A fitted model's guesses for possibly hypothetical materials

When calcium indium selenide (CaIn2Se4) (#66) (at a temperature of 300 K) is calculated with ML-r²SCAN+rVV10, the lattice thermal conductivity κ_pure of isotopically pure material is 1.3 W/mK.
When Hf3Sm2H8I8N6 (#7) (at a temperature of 300 K) is calculated with ML-r²SCAN, the lattice thermal conductivity κ_pure of isotopically pure material is 0.8 W/mK.
When La2MgWO6 (Pnma) (at 300 K) is calculated with ML-r²SCAN, the lattice thermal conductivity κ_pure of isotopically pure material is 4 W/mK.
We ran ML-r²SCAN on CaHgZn2O4 (I-42m) and found that its lattice contribution to the thermal conductivity at 300 K (directional average, single isotope per element, r2SCAN + BTE) is 3 W/mK.